Provenance: each value below was estimated by a machine-learned model emulating the named method, and none was calculated or measured. Some random noise has been added.

At the ML-estimated HSE06 level, the defect-pair binding energy (all species neutral, positive for attraction) for Ge (Fd-3m) with a substitutional W atom sitting right next to one Sb atom in place of a host Ge atom is 1.2 eV.
ML-estimated HSE06 | a defect pair in SiGe (F-43m) with the S_Si substitutional defect next to an interstitial Ag atom | neutral-state binding energy | 0.9 eV
Here the defect-pair binding energy for one Cr atom in place of a host Ge atom next to a single Zr interstitial in Ge (Fd-3m) (remark: all defects neutral) is given by ML-estimated HSE06 as 2.3 eV.
Turning to germanium containing an interstitial Ta atom attached to the vacancy-dopant cluster BV, the ML-estimated HSE06 interstitial trapping energy (energy before capture minus energy after, neutral charge states throughout) amounts to 4.24 eV.
Entry for the defect in silicon made by adding a single Nb interstitial to the dopant-decorated vacancy CV: ML-estimated HSE06 sequential binding energy (energy with which the preformed neutral cluster holds one further neutral interstitial) = 4.13 eV.
Estimated pair binding strength (energy by which the neutral pair lies below its separate neutral constituents) for a pair of adjacent defects in Ge (Fd-3m) comprising a substitutional Ti atom and interstitial H (ML-estimated HSE06): 1.06 eV.
In the ML-estimated HSE06 description of one Cr atom in an interstitial position next to Re on the Ge sublattice in Ge (Fd-3m) (remark: all defects neutral), the pairwise binding energy is 2.2 eV.
What does ML-estimated HSE06 give for the pairing energy (isolated neutral defects minus neutral pair, positive if bound) of the nearest-neighbour configuration of Al occupying one Ge site and substitutional Cd on the Si site in SiGe (F-43m)? 0.35 eV.
Entry for a substitutional Re atom paired with interstitial S at nearest-neighbour distance in Ge (remark: all defects neutral): ML-estimated HSE06 pair binding energy = about 1.4 eV.
The value we adopt for the ML-estimated HSE06 complex binding energy (sum of the two neutral formation energies minus that of the neutral pair) of the nearest-neighbour configuration of substitutional Pt on the Si site and Zn on the Si sublattice in SiGe is 0.6 eV.
ML-estimated HSE06 | Mn on the Si sublattice and substitutional Au on the Ge site side by side in SiGe, ordered as zinc blende (the real alloy is random) | binding energy (energy released when two neutral defects form a neutral pair) | 0.66 eV
The pair binding energy (neutral charge states, negative if unbound) obtained with ML-estimated HSE06 for SiGe in which the Ge monovacancy has captured the Zr_i defect is 2.8 eV.
At the ML-estimated HSE06 level, the neutral-interstitial binding energy for the N interstitial attached to a vacancy with three C on neighbouring lattice sites in germanium is about 3.45 eV.
Q: What is the ML-estimated HSE06 binding energy (energy released when two neutral defects form a neutral pair) for Si containing the Cl interstitial and one Ta atom in an interstitial position as nearest neighbours? A: 0.7 eV.
Turning to an interstitial F atom and Hf substituting for Ge in adjacent positions in the SiGe, ordered as zinc blende (the real alloy is random) lattice, the ML-estimated HSE06 neutral-pair binding energy amounts to 1.8 eV.
